Learned estimates of DFT results for real and hypothetical materials (not calculations).

## NaNpN₂ [C2/m, No. 12]
ML-r2SCAN results
mean electron effective mass: 4.7 electron masses

## Zr₂MnReNi₆TeO₁₆ [R3c, No. 161]
ML-r2SCAN+U results
mean electron effective mass: 6.0 electron masses

## Sr₃Y₂MoO₉ [C2/c, No. 15]
ML-r2SCAN results
mean electron effective mass: 2.08 electron masses

## C₄H₈CaO₁₀P₂ [I4/mmm, No. 139]
ML-r2SCAN+rVV10 results
mean electron effective mass: 5.6 electron masses

## LaCeCl₆ [P4₂/nmc, No. 137]
ML-r2SCAN+rVV10 results
mean electron effective mass: 33 electron masses

## CaNbHgSe₃Br₃ [P3, No. 143]
ML-r2SCAN+rVV10 results
mean electron effective mass: 1.05 electron masses

## Mg2CoCl6 [P-31m]
ML-r2SCAN+U+rVV10 results
mean electron effective mass: 34 electron masses

## YBiFe₆(BS₃)₈ [P2, No. 3]
ML-r2SCAN+U results
mean electron effective mass: 9.0 electron masses

## PaO(BO₃) [Pmma, No. 51]
ML-r2SCAN+rVV10 results
mean electron effective mass: 14.9 electron masses

## CaAlIO₆ [P3̄1c, No. 163]
ML-r2SCAN results
mean electron effective mass: 0.72 electron masses

## BaTcO₃ [Pccn, No. 56]
ML-r2SCAN results
mean electron effective mass: 2.13 electron masses

## ZnSiSn₃Hg₂Ge₂O₁₅ [P2/m, No. 10]
ML-r2SCAN+rVV10 results
mean electron effective mass: 0.29 electron masses

## C₆H₆RbBF₄N₄ [Pc, No. 7]
ML-r2SCAN+rVV10 results
mean electron effective mass: 5.6 electron masses

## Ba4Nb3O10(PO4) [Imma]
ML-r2SCAN results
mean electron effective mass: 1.36 electron masses

## KNaMo₂O₇ [P1̄, No. 2]
ML-r2SCAN results
mean electron effective mass: 11.1 electron masses

## LaSiOSe₂ [C2/m, No. 12]
ML-HSE06 results
mean electron effective mass: 0.72 electron masses

## Cu3(TeO3)2Br2 [C2/m]
ML-r2SCAN+rVV10 results
mean electron effective mass: 2.54 electron masses

## KCaGd₄YO₅Cl₆ [P3, No. 143]
ML-r2SCAN results
mean electron effective mass: 4.6 electron masses

## Al₃OF₇ [Pmn2₁, No. 31]
ML-r2SCAN results
mean electron effective mass: 0.55 electron masses

## C₁₂H₉InO₆ [Pmc2₁, No. 26]
ML-r2SCAN+rVV10 results
mean electron effective mass: 4.7 electron masses

## Fr₃Cs₃Cl₂O₁₀ [I4̄, No. 82]
ML-r2SCAN results
mean electron effective mass: 0.77 electron masses

## Ba₃Sm₄O₉ [R3, No. 146]
ML-r2SCAN results
mean electron effective mass: 0.67 electron masses

## PrCo3O6 [C2/m]
ML-r2SCAN+U results
mean electron effective mass: 1.90 electron masses

## ZrMn₂CuAg₂F₁₄ [Fm3̄m, No. 225]
ML-r2SCAN+U results
mean electron effective mass: 4.0 electron masses

## CsAgThTe₃ [Cmcm, No. 63]
ML-r2SCAN+rVV10 results
mean electron effective mass: 0.93 electron masses

## Nb₄H₁₂N₂O₁₃Lu₆ [C2/c, No. 15]
ML-r2SCAN+rVV10 results
mean electron effective mass: 4.5 electron masses

## Cu₃TiO₄ [P1̄, No. 2]
ML-r2SCAN results
mean electron effective mass: 4.0 electron masses

## HfSi₂O₆ [P1̄, No. 2]
ML-r2SCAN results
mean electron effective mass: 3.2 electron masses

## NaAcVB₃WO₁₂ [P3̄1c, No. 163]
ML-r2SCAN results
mean electron effective mass: 3.3 electron masses

## Sr₁₁MgS₇O₉ [I4̄m2, No. 119]
ML-r2SCAN results
mean electron effective mass: 0.81 electron masses

## Ca₂YTaO₆ [I4/m, No. 87]
ML-r2SCAN results
mean electron effective mass: 0.93 electron masses

## Y₂(SeO₃)₃ [Pbca, No. 61]
ML-r2SCAN results
mean electron effective mass: 3.1 electron masses